These calculated values have been blurred a little, so none is exact.

The approximate r2SCAN+rVV10 with HSE06 band edges data give the conduction band lineup (NaO measured from YF<sub>3</sub>) for YF<sub>3</sub>(010) (Pnma) covered by NaO(10-10) (P-62m) as -1.57 eV.
The table lists the approximate r2SCAN+rVV10 with HSE06 band edges conduction band lineup (CsBr measured from MoSe<sub>2</sub>) for MoSe<sub>2</sub>(0001) (P6<sub>3</sub>/mmc) covered by CsBr(110) (Pm-3m) as about 3.6 eV.
[approximate r2SCAN+rVV10 with HSE06 band edges] The conduction band lineup (Ag<sub>2</sub>BaSnSe<sub>4</sub> measured from Si<sub>2</sub>CN<sub>4</sub>) for I222 Ag2BaSnSe4(001) on Aea2 Si2CN4(100) is -3.0 eV.
In the case of SrSb<sub>2</sub>O<sub>6</sub>(11-20) (P-31m) covered by SrAl<sub>4</sub>O<sub>7</sub>(100) (C2/c), the conduction band lineup (SrAl<sub>4</sub>O<sub>7</sub> measured from SrSb<sub>2</sub>O<sub>6</sub>) from approximate r2SCAN+rVV10 with HSE06 band edges is 1.96 eV.
Approximate r2SCAN+rVV10 with HSE06 band edges conduction band lineup (YOF measured from TiS<sub>3</sub>) for TiS<sub>3</sub>(10-1) (P2<sub>1</sub>/m) covered by YOF(0001) (R-3m): 3.95 eV.
The value we adopt for the approximate r2SCAN+rVV10 with HSE06 band edges conduction band lineup (ZnSe measured from ZnGeP<sub>2</sub>) of ZnGeP<sub>2</sub>(101) (I-42d) covered by ZnSe(110) (F-43m) is 0.2 eV.
Next is La<sub>2</sub>SiO<sub>5</sub>(100) (P2<sub>1</sub>/c) covered by Ba<sub>2</sub>ZnSb<sub>2</sub>(010) (Ibam), where approximate r2SCAN+rVV10 with HSE06 band edges puts the conduction band lineup (Ba<sub>2</sub>ZnSb<sub>2</sub> measured from La<sub>2</sub>SiO<sub>5</sub>) at about -2.1 eV.
Using approximate r2SCAN+rVV10 with HSE06 band edges, we find that the conduction band lineup (Th<sub>2</sub>N<sub>2</sub>Te measured from ZrSiO<sub>4</sub>) for ZrSiO<sub>4</sub>(100) (I4<sub>1</sub>/amd) covered by Th<sub>2</sub>N<sub>2</sub>Te(101) (I4/mmm) is about -0.4 eV.
Evaluating the conduction band lineup (Si<sub>3</sub>Ge measured from SiC<sub>2</sub>N<sub>4</sub>) for SiC<sub>2</sub>N<sub>4</sub>(110) (Pn-3m) covered by Si<sub>3</sub>Ge(112) (P-4m2) [diamond structure (110)] with approximate r2SCAN+rVV10 with HSE06 band edges gives -2.64 eV.
For P3121 Te(10-10) on Fm-3m NiO(100), the conduction band lineup (Te measured from NiO) expected from approximate r2SCAN+rVV10 with HSE06 band edges is -2.8 eV.
For InSb(110) (F-43m) covered by HfO<sub>2</sub>(101) (P4<sub>2</sub>/nmc), the approximate r2SCAN+rVV10 with HSE06 band edges conduction band lineup (HfO<sub>2</sub> measured from InSb) is 2.3 eV.
We report the approximate r2SCAN+rVV10 with HSE06 band edges conduction band lineup (ZnSnP<sub>2</sub> measured from Si<sub>3</sub>N<sub>4</sub>) for Si<sub>3</sub>N<sub>4</sub>(10-10) (P31c) covered by ZnSnP<sub>2</sub>(110) (I-42d) as -2.51 eV.
With the approximate r2SCAN+rVV10 with HSE06 band edges functional, the conduction band lineup (GaAs measured from WSe<sub>2</sub>) for WSe<sub>2</sub>(0001) (P6<sub>3</sub>/mmc) covered by GaAs(110) (F-43m) works out to about -0.23 eV.
The conduction band lineup (GeSe measured from AgAlSe<sub>2</sub>) that approximate r2SCAN+rVV10 with HSE06 band edges assigns to AgAlSe<sub>2</sub>(103) (I-42d) covered by GeSe(100) (Pnma) is -0.21 eV.
According to approximate r2SCAN+rVV10 with HSE06 band edges, the conduction band lineup (HfSiO<sub>4</sub> measured from HfO<sub>2</sub>) for HfO<sub>2</sub>(100) (P4<sub>2</sub>/nmc) covered by HfSiO<sub>4</sub>(101) (I4<sub>1</sub>/amd) equals about 0.94 eV.
We consider P3121 Te(10-10) on R-3m SrNiF6(11-20), for which the approximate r2SCAN+rVV10 with HSE06 band edges conduction band lineup (Te measured from SrNiF<sub>6</sub>) is about -0.06 eV.
In the case of I-42d CdSnP2(100) on Cmcm Sr3Sn2O7(100), the conduction band lineup (CdSnP<sub>2</sub> measured from Sr<sub>3</sub>Sn<sub>2</sub>O<sub>7</sub>) from approximate r2SCAN+rVV10 with HSE06 band edges is 0.36 eV.
